According to ML-r2SCAN, MgCeGa2O6 in R-3, No. 148 has a hydrostatic pressure coefficient of the energy gap of 14 meV/GPa.
At the ML-r2SCAN level, Zn2Te4Ir3AuS2 in Cc, No. 9 shows a hydrostatic pressure coefficient of the energy gap of 8 meV/GPa.
At the ML-r2SCAN level, V2CuTe2O10 in P-1, No. 2 shows a hydrostatic pressure coefficient of the energy gap of -26 meV/GPa.
At the ML-r²SCAN+U level, MoHgF7 in P2_1/m, No. 11 shows a hydrostatic pressure coefficient of the energy gap of -37 meV/GPa.
At the ML-r2SCAN level, AuAsS in Pnma, No. 62 shows a hydrostatic pressure coefficient of the energy gap of -87 meV/GPa.
According to ML-r²SCAN+rVV10, C5H6N3Cl in P-1, No. 2 has a hydrostatic pressure coefficient of the energy gap of -105 meV/GPa.
According to ML-r²SCAN+rVV10, PdOS in R-3m, No. 166 has a hydrostatic pressure coefficient of the energy gap of -103 meV/GPa.
According to ML-r²SCAN+U, MoNbInO7 in P4_2/mnm, No. 136 has a hydrostatic pressure coefficient of the energy gap of 11 meV/GPa.